The following values are all machine-learning estimates of the named functional's results, rather than calculations or measurements. Some random noise has been added.

For a film of CuZn(110) on rock salt-type MgO(110) with Cl at a coverage of 0.17 ML at the interface (remark: this method failed a lab check: a work of adhesion's change between two substrates), surrogate r2SCAN+rVV10 gives the separation energy per unit area (after relaxation, impurity kept on the side that minimizes the energy) as 1.3 J/m².
Our surrogate r2SCAN+rVV10 estimate of the impurity-modified work of separation for the Ru(0001)/baddeleyite-type HfO2(001) stack with B at an areal density of 2.5 nm^-2 between the layers (remark: this method failed a lab check: a work of adhesion's change between two substrates) is 1.9 J/m2.
The entry for Ta(110) on tetragonal zirconia-type HfO2(001) with C at 9.2 atoms per nm² where the two meet (remark: this method failed a lab check: a work of adhesion's change between two substrates) records the surrogate r2SCAN+rVV10 interfacial work of separation (both surfaces relaxed, impurity retained by the one that binds it more strongly) as about 1.5 J/m².
With exchange and correlation described by surrogate r2SCAN, the relaxed separation work for W2C(111) (ζ-Fe2N structure) covered first with 1.70 ML of B and then with Sb(0001) (remark: not checked against measurements) is about 0.2 J/m².
Within the surrogate r2SCAN approximation, the interfacial work of separation for zinc blende-type SiC(110) coated with Cd(0001), with S at a coverage of 1/4 ML at the boundary (remark: not checked against measurements) takes the value 0.9 J/m².
Property: impurity-modified work of separation; system: Mo(110)/CaO(110) (rock salt structure) with an amount of O equivalent to 0.33 ML between film and substrate (remark: not checked against measurements); surrogate r2SCAN value: 1.4 J/m2.
Next is an interface holding F at a coverage of 1/4 ML between NiAl(110) and N-ended Ta2N(-12-11) (ε-Fe2N structure) (remark: this method has passed no lab check, and failed one on pairs that react), where surrogate r2SCAN+rVV10 puts the relaxed separation energy per unit area at 1.5 J/m2.
What does surrogate r2SCAN+rVV10 give for the separation energy per unit area (after relaxation, impurity kept on the side that minimizes the energy) of the Co(0001)/Ta3N5(011) (pseudobrookite structure) interface with 5.3 atoms/nm² of C (remark: this method failed its lab check)? 1.78 J/m².
Turning to Mg(0001) on ZrC(001) (rock salt structure) with an amount of C equivalent to 1.14 ML where the two meet (remark: this method has passed no lab check, and failed one on pairs that react), the surrogate r2SCAN+rVV10 relaxed work of separation (cost per unit area of detaching the film, with the impurity on the more favourable face) amounts to 1.1 J/m2.
Within the surrogate r2SCAN+rVV10 approximation, the impurity-modified work of separation for an interface holding Cr at an areal density of 11.6 nm^-2 between Au(001) and rock salt-type NaCl(001) (remark: this method failed a lab check: a work of adhesion's change between two substrates) takes the value about 0.8 J/m2.
The surrogate r2SCAN data give the relaxed work of adhesion for an overlayer of Nb(110) on V2C(111) (ζ-Fe2N structure) with 10.1 atoms of O per square nanometre at the buried interface (remark: not checked against measurements) as about 2.27 J/m².
We consider the Nb(110)/LiF(110) (rock salt structure) interface with 13.4 Cl atoms per square nanometre (remark: not checked against measurements), for which the surrogate r2SCAN film-substrate work of separation (including relaxation, with the impurity remaining on the surface where it is more stable) is about 0.08 J/m2.
Next is fluorite-type CaF2(110) covered first with 2.4 Mn atoms per square nanometre and then with TiN(001) (remark: this method failed a lab check: a work of adhesion's change between two substrates), where surrogate r2SCAN+rVV10 puts the relaxed work of adhesion at 1.0 J/m2.
The interfacial work of separation that surrogate r2SCAN assigns to the Ru(0001)/Ti-ended tetragonal perovskite-type PbTiO3(100) junction incorporating F at 0.80 monolayer coverage (remark: not checked against measurements) is 0.72 J/m².
